Estimates, from a fitted model

Columns: ML-estimated bulk modulus B [GPa]; ML-estimated melting point [K]
iron oxide (Fe2O): 129 1463
Co4Se5: 91 1182
Sr3As2 (C2/m): 39.2 1753
Sr2TiSiO6: 180 2082
ZnTe0.26Se0.74: 62 1664
In0.539Ti2.82Rh0.18O4: 171 1931
gallium cobalt oxide (GaCo2O5): 157 1542
beryllium lead oxide (Be2PbO4): 164 1586
zinc manganese oxide (Zn1.28Mn1.72O4): 195 1770
In2MnGa3: 63 741
cubic Ge0.31Sn0.69Te (Fm-3m): 38.5 961
NiIF: 28.5 1105
KReSe4: 16.6 868
ScBAu2: 152 1588
monoclinic ZnP2S6 (P21/c): 15.7 749
Zr-Ti compound Zr0.95Ti0.05: 92 1804
lanthanum samarium tantalum oxide (La0.3Sm0.7TaO4): 159 2145
rubidium platinum bromide (Rb2PtBr6): 13.9 797
iridium tin oxide (Ir0.5Sn0.5O2): 244 1736
iron cobalt nickel hydride (Fe0.4Co0.6Ni2H6): 122 787
triclinic Al2Te5O13 (P-1): 49.4 1108
GeC: 198 2030
strontium zirconium carbide (SrZr2C): 68 1776
Si4Rh5: 208 1688